ML-r2SCAN and r2SCAN+rVV10 gives ordered YAgS1.5Se0.5 [Cm] a static dielectric constant of 16.1. ML-r2SCAN gives O3ZnZr [R-3] a static dielectric constant of 21.8. ML-r2SCAN predicts that Zr2RhIrBi2 [Pm] has a static dielectric constant of 25.0. ML-PBEsol+U gives AgO8P2V [P21/m] a static dielectric constant of 14.1. ML-HSE06 gives BGaGdLuO6 [I41/a] a static dielectric constant of 15.9. ML-r2SCAN predicts that L-FMg2N has a static dielectric constant of 11.5. ML-r2SCAN+U and HSE06 predicts that O8Ra3Sb2 [R-3m] has a static dielectric constant of 16.9. ML-r2SCAN and r2SCAN+rVV10 predicts that AlCuTe2 [Pmc21] has a static dielectric constant of 10.0. ML-HSEsol predicts that Be2CdTe3 [Cc] has a static dielectric constant of 9.1. ML-r2SCAN+U and HSE06 gives AgFeO4Se [Pnma] a static dielectric constant of 13.6. ML-r2SCAN+U predicts that Zn3(PO4)2 [Aea2] has a static dielectric constant of 7.2. ML-LDA gives AlLaNaO6Ta [Pc] a static dielectric constant of 26.7. ML-r2SCAN+U and HSE06 gives Ba2SrNi3O9 [R-3c] a static dielectric constant of 17.5. ML-r2SCAN and r2SCAN+rVV10 gives CuP3N3H4Br [P-1] a static dielectric constant of 5.50. ML-r2SCANh predicts that Cl4Hf3La2Np2O12 [C2/m] has a static dielectric constant of 17.6. ML-r2SCAN gives CdF6Mg2 [P42/mnm] a static dielectric constant of 5.79.